I15F17ClO4 (space group Cmm2, No. 35) | ML-r²SCAN+rVV10 shifted to the HSE06 gap | long-wavelength Δn: 0.4
La4HfZrN4O4 (space group I4/mmm, No. 139) | ML-r²SCAN+SOC | spin-splitting parameter α of the conduction band: 0.000 eV Å